Formula & Space group & Method & Interband contribution to ε2 at 3 eV \\
\hline
VRuRhIr & Pmmm, #47 & ML-r2SCAN & 27.8 \\